Surrogate-model predictions

Formula & System & Method & Remark & Transition level above valence band (+3/+2) [eV] \\
\hline
wurtzite ZnO & F–O defect pair (F(O)–O(Zn)) & ML-estimated HSE06 & shallow levels aren't counted & 0.32 \\